Estimated by a model fitted to DFT

| Compound | Method | Remark | Work of separation W_sep [J m⁻²] |
|---|---|---|---|
| hexagonal Ti(10-10)/hexagonal YCu5(10-10) | ML-predicted r²SCAN+rVV10 | - | 3.51 |
| cubic PdCu3(110)/tetragonal CuGaS2(110) | ML-predicted r²SCAN+rVV10 | this method failed a lab check: work of separation | 1.8 |
| monoclinic Nb6C5(11-1)/SnSe(100) (Pnma) | ML-predicted r²SCAN+rVV10 | this method failed a lab check: work of separation | 1.77 |
| Fm-3m KF(100) on P41212 SiO2(001) | ML-predicted r²SCAN+rVV10 | - | 0.74 |
| trigonal Li2CeN2(0001)/MoSi2-type OsAl2(101) | ML-predicted r²SCAN+rVV10 | - | 1.79 |
| tetragonal CaMoO4(001)/cubic perovskite SrMnO3(100) | ML-predicted r²SCAN+rVV10 | - | 1.73 |
| orthorhombic CoB(110)/tetragonal TiSb2(110) | ML-predicted r²SCAN+rVV10 | - | 2.84 |
| tetragonal Cu2HgGeS4(110)/trigonal HfS2(0001) | ML-predicted r²SCAN+rVV10 | - | 0.24 |